Machine-learning estimates (not calculations):

[ML-r2SCAN and r2SCAN+rVV10] BeZnSn2As4 (space group I-42m, no. 121): static k value = 14.5